Machine-learning estimates, not calculations

- LaRh(010) deposited on SnF4(001): surrogate r2SCAN+rVV10 (remark: this method failed a lab check: work of separation) work of separation 3.97 J/m²
- TiAl3(001) deposited on Ti5Si3(10-10): surrogate r2SCAN+rVV10 work of separation 3.7 J/m²
- Cu(110) deposited on Sb2Te3(0001): surrogate r2SCAN+rVV10 (remark: this method failed a lab check: work of separation) work of separation 1.29 J/m²
- P6/mmm BaAg5(10-10) on Fm-3m PbS(100): surrogate r2SCAN+rVV10 (remark: this method failed a lab check: work of separation) work of separation 1.18 J/m²
- ZnO(10-10) deposited on La2GeI2(0001): surrogate r2SCAN+rVV10 work of separation 0.34 J/m²
- Fm-3m BaF2(111) on P63mc CdS(0001)A: surrogate r2SCAN+rVV10 work of separation 0.54 J/m²
- RbBr(100) deposited on SrH2(100): surrogate r2SCAN+rVV10 work of separation 0.24 J/m²
- Cmcm TiSi2(010) on Pm-3m Pd3Sn(100): surrogate r2SCAN+rVV10 work of separation 4.15 J/m²